Estimates, from a fitted model

Columns: ML-estimated band gap [eV]; ML-estimated fusion temperature [K]; ML-estimated highest zone-center phonon frequency [meV]; ML-estimated shear modulus [gigapascals]; ML-estimated volume per atom [Å³]
lanthanum tantalum tin oxide (LaTaSnO₆) = 4.11, 2087, 97.5, 65, 13.8
Ba1 Ge1 Se4 Sr1 = 2.46, 1370, 36.6, 15.9, 30
Sr2.7Ca0.3B2O6 = 6.05, 1697, 160, 33.3, 13.3
barium lutetium tantalum oxide (Ba₃LuTa₃O₁₂) = 4.21, 2007, 107, 67, 14.3
BaFe2O3 = 1.21, 1677, 73.6, 37.3, 14.6
Ga₂Se₀.₁Te₂.₉ = 1.11, 1061, 31.1, 16.7, 31
praseodymium dysprosium oxide (Pr₁.₉₉Dy₀.₀₁O₃) = 3.92, 2391, 55.2, 47.3, 15.9
InAs₀.₀₇P₀.₉₃ = 1.29, 1262, 40.3, 33.4, 25